Machine-learning estimates, not calculations

1. Mo2N (001) (I41/amd)/Pd (100) (Fm-3m): surrogate r2SCAN+rVV10 work of separation 3.83 J/m2
2. TiRu (100) (Pm-3m)/SrMg (100) (Pm-3m): surrogate r2SCAN+rVV10 work of separation 3.24 J/m2
3. Pmmn RuB2(110) on Fm-3m NaCl(110): surrogate r2SCAN+rVV10 (remark: this method failed a lab check: work of separation) work of separation 0.7 J/m2
4. FeCo (110) (Pm-3m)/GaAs (111)B (F-43m): surrogate r2SCAN+rVV10 (remark: this method failed a lab check: work of separation) work of separation 2.56 J/m2